Neural-network predictions for possibly hypothetical materials:

With ML-r2SCAN, we obtain for Rh$_4$GaLiO$_8$ in F$\bar{4}$3m, #216 an electronic dielectric constant of 6.71. With ML-r²SCAN+rVV10, we obtain for the (113) facet of NiCaCN in P4/nmm, #129 a surface energy σ of 1.19 J/m^2. With an ML model of a dielectric-dependent hybrid with spin–orbit coupling, we obtain for a KTaO$_3$/BaSn$_x$Ge$_{1-x}$O$_3$ (x = 0.5) heterostructure, (001) orientation, at the in-plane lattice constant of PbHfO$_3$ (remark: this method failed a lab check) a hole barrier from KTaO$_3$ into BaSn$_{0.5}$Ge$_{0.5}$O$_3$ of 0.04 eV. With ML-r²SCAN+rVV10, we obtain for InSr$_2$RbO$_4$ in P2/m, #10 a predicted energy band gap of 2.63 eV. Calculations on HfTi3Po6Te10 in Fmm2 with ML-r²SCAN+D4 yield a shear elastic modulus of 16.4 GPa. Calculations on the (001) surface of SrCd2O3 in Immm with ML-r2SCAN yield a surface energy σ of 0.79 J/m^2. Calculations on interstitial K in K2Ca(CO3)2 in R-3m (in the growth that favours it most) with ML-r²SCAN with HSE06 band edges (remark: further charges may be stable) yield a defect formation energy E^f for a mid-gap Fermi level of 2.16 eV. Calculations on CaO(100) (Fm$\bar{3}$m) with a PdAs$_2$(100) (Pa$\bar{3}$) overlayer with ML-r²SCAN+rVV10 with HSE06 band edges (remark: this method failed a lab check) yield a Schottky barrier Φ$_n$ of 3.43 eV.